Rough figures, taken from calculations and perturbed at random.

Turning to Sn substituting for Ge or Si at the interface between Si<sub>0.5</sub>Ge<sub>0.5</sub> and the Ge(001) substrate (1.55·10¹⁴ at./cm²) (remark: the alloy is an ordered stand-in), the approximate r2SCAN shift of the band offsets (Si0.5Ge0.5 less Ge) amounts to 0.0 eV.
When the Sb-on-As or Sb-on-P substitutional defect at the interface of In<sub>0.5</sub>Ga<sub>0.5</sub>P on (001) GaAs (1.56·10¹⁴ at./cm²) is treated with approximate r2SCAN, the shift of the band offsets (In0.5Ga0.5P less GaAs) is about 0.03 eV.
The value we adopt for the approximate HSE06 shift of the band offsets (GaP less Si) of lead occupying the silicon site at the interface of GaP grown on (001)-oriented silicon (1.69·10¹⁴ at./cm²) is 0.10 eV.
Q: What is the approximate HSE06 shift of the band offsets (Ge less Si) for Pb_Ge or Pb_Si at the Ge/Si(001) interface (1.69·10¹⁴ at./cm²)? A: -0.01 eV.
For Sn in place of Ge or Si at the interface of Si0.5Ge0.5 on Si(001) (1.69×10¹⁴ per cm²) (remark: the alloy is an ordered stand-in), we find the approximate HSE06 shift of the band offsets (Si0.5Ge0.5 less Si) to be about 0.02 eV.
In the approximate r2SCAN description of interfacial O_i in Si<sub>0.75</sub>Ge<sub>0.25</sub>/Si(001) (0.84·10¹⁴ at./cm²) (remark: the alloy is an ordered stand-in; a nearly equal site gives another shift), the shift of the band offsets (Si0.75Ge0.25 less Si) is about 0.04 eV.
Here the shift of the band offsets (GaAs less Ge) for tin occupying the germanium site at the interface of GaAs grown on (001)-oriented germanium (1.55·10¹⁴ at./cm²) is given by approximate r2SCAN as 0.0 eV.
Going by approximate r2SCAN, the shift of the band offsets (InAs less GaSb) for Al in place of Ga at the interface of InAs on GaSb(001) (0.66×10¹⁴ per cm²) should be about 0.0 eV.
Approximate r2SCAN predicts the shift of the band offsets (AlAs less GaAs) for Fe in place of Al or Ga at the interface of AlAs on GaAs(001) (1.56×10¹⁴ per cm²) to be about 0.04 eV.
Estimated shift of the band offsets (In0.25Ga0.75As less GaAs) for the B-on-Ga or B-on-In substitutional defect at the interface of In<sub>0.25</sub>Ga<sub>0.75</sub>As on (001) GaAs (1.56·10¹⁴ at./cm²) (approximate HSE06): -0.01 eV.
Entry for the Fe-on-Al or Fe-on-In substitutional defect at the interface of In<sub>0.5</sub>Al<sub>0.5</sub>As on (001) InP (1.43·10¹⁴ at./cm²): approximate r2SCAN shift of the band offsets (In0.5Al0.5As less InP) = -0.02 eV.
The approximate r2SCAN number for the shift of the band offsets (Si0.75Ge0.25 less Si) of C replacing Ge or Si at the interface between Si<sub>0.75</sub>Ge<sub>0.25</sub> and the Si(001) substrate (0.42·10¹⁴ at./cm²) (remark: the alloy is an ordered stand-in) is -0.01 eV.
The approximate r2SCAN value of the shift of the band offsets (Si0.5Ge0.5 less Si) for Sn replacing Ge or Si at the interface between Si<sub>0.5</sub>Ge<sub>0.5</sub> and the Si(110) substrate (1.19·10¹⁴ at./cm²) (remark: the alloy is an ordered stand-in) is about 0.02 eV.
What does approximate HSE06 give for the shift of the band offsets (Si0.5Ge0.5 less Si) of Sn replacing Ge or Si at the interface between Si<sub>0.5</sub>Ge<sub>0.5</sub> and the Si(111) substrate (1.95·10¹⁴ at./cm²) (remark: the alloy is an ordered stand-in)? -0.04 eV.
Our approximate r2SCAN estimate of the shift of the band offsets (Al0.25Ga0.75N less GaN) for the As-on-N substitutional defect at the interface of Al<sub>0.25</sub>Ga<sub>0.75</sub>N on (0001)-oriented GaN (0.71·10¹⁴ at./cm²) is -0.05 eV.
We consider the Zn-on-Ga or Zn-on-In substitutional defect at the interface of In<sub>0.25</sub>Ga<sub>0.75</sub>N on (0001) GaN (2.85·10¹⁴ at./cm²), for which the approximate r2SCAN shift of the band offsets (In0.25Ga0.75N less GaN) is about 0.03 eV.
Note on germanium occupying the silicon site at the interface of GaP grown on (001)-oriented silicon (1.69·10¹⁴ at./cm²): shift of the band offsets (GaP less Si) with approximate HSE06 is about 0.0 eV.
